Machine-learning estimates, not calculations

Task: estimate the ML-predicted r2SCAN+rVV10 result for a NdCd(110)/tetragonal BaTiO$_3$(100) junction (remark: this method failed a lab check: work of separation).
Answer: work of separation per unit area 2.43 J/m²

Task: estimate the ML-predicted r2SCAN+rVV10 result for a WB$_2$(10$\bar{1}$2)/NbO(100) junction.
Answer: work of separation per unit area 4.31 J/m²

Q: What does ML-predicted r2SCAN+rVV10 give for P-3m1 ZrTe2(0001) on I41md TaP(001)?
A: The work of separation per unit area is 2.07 J/m².

Q: What does ML-predicted r2SCAN+rVV10 give for Im-3m Na(111) on Pm-3n Nb3Pt(110)?
A: The work of separation per unit area is 1.74 J/m².

Task: estimate the ML-predicted r2SCAN+rVV10 result for a ZnGa$_2$O$_4$(100)/CaSe(100) junction.
Answer: work of separation per unit area 1.37 J/m²

Task: estimate the ML-predicted r2SCAN+rVV10 result for an As(0001)/NbPd$_3$(101) junction.
Answer: work of separation per unit area 2.98 J/m²

Q: What does ML-predicted r2SCAN+rVV10 give for a KI(110)/TiS$_3$(10$\bar{1}$) junction?
A: The work of separation per unit area is 0.27 J/m².

Task: estimate the ML-predicted r2SCAN+rVV10 result for an YB$_6$(110)/CuTe(001) junction.
Answer: work of separation per unit area 0.89 J/m²

Q: What does ML-predicted r2SCAN+rVV10 give for a ZnSe$_2$(100)/InAs(110) junction?
A: The work of separation per unit area is 0.47 J/m².

Task: estimate the ML-predicted r2SCAN+rVV10 result for R-3m NaErS2(10-14) on Pca21 CoAsS(010).
Answer: work of separation per unit area 0.78 J/m²

Task: estimate the ML-predicted r2SCAN+rVV10 result for a B$_{13}$C$_2$(01$\bar{1}$5)/BaSiO$_3$(001) junction (remark: this method failed a lab check: work of separation).
Answer: work of separation per unit area 1.21 J/m²

Task: estimate the ML-predicted r2SCAN+rVV10 result for Fd-3m HfMo2(100) on P63/m Nb3Te4(10-10).
Answer: work of separation per unit area 2.56 J/m²

Q: What does ML-predicted r2SCAN+rVV10 give for Immm V3B4(001) on Pm-3m VTc(111)?
A: The work of separation per unit area is 5.06 J/m².

Task: estimate the ML-predicted r2SCAN+rVV10 result for P63/mcm Zr5Ge3(10-10) on I-42d CuGaSe2(110) (remark: this method failed a lab check: work of separation).
Answer: work of separation per unit area 2.51 J/m²

Task: estimate the ML-predicted r2SCAN+rVV10 result for a V(100)/Ni$_2$B(101) junction.
Answer: work of separation per unit area 4.72 J/m²

Q: What does ML-predicted r2SCAN+rVV10 give for a HgCdTe$_2$(001) [zincblende (100)]/RuSi(100) junction?
A: The work of separation per unit area is 1.22 J/m².

Q: What does ML-predicted r2SCAN+rVV10 give for I41md TaP(001) on C2/m AlNbO4(20-1) (remark: this method failed a lab check: work of separation)?
A: The work of separation per unit area is 1.57 J/m².

Task: estimate the ML-predicted r2SCAN+rVV10 result for a MgSe$_2$(110)/RbNdS$_2$(10$\bar{1}$4) junction.
Answer: work of separation per unit area 0.55 J/m²

Task: estimate the ML-predicted r2SCAN+rVV10 result for P21/m TaSe3(10-1) on Fm-3m LiI(110) (remark: this method failed a lab check: work of separation).
Answer: work of separation per unit area 0.2 J/m²

Task: estimate the ML-predicted r2SCAN+rVV10 result for a ZrN(100)/monoclinic HfO$_2$(11$\bar{1}$) junction (remark: this method failed a lab check: work of separation).
Answer: work of separation per unit area 1.66 J/m²

Q: What does ML-predicted r2SCAN+rVV10 give for Fm-3m Co(110) on I4/mmm In(001)?
A: The work of separation per unit area is 2.55 J/m².

Task: estimate the ML-predicted r2SCAN+rVV10 result for a cubic ZnS(110)/Y$_2$MoO$_6$(010) junction.
Answer: work of separation per unit area 0.96 J/m²

Task: estimate the ML-predicted r2SCAN+rVV10 result for Fm-3m Au(100) on P63/mmc Zr2InN(0001).
Answer: work of separation per unit area 4.14 J/m²

Task: estimate the ML-predicted r2SCAN+rVV10 result for a TiIr$_3$(110)/BaMg$_2$P$_2$(0001) junction (remark: this method failed a lab check: work of separation).
Answer: work of separation per unit area 3.15 J/m²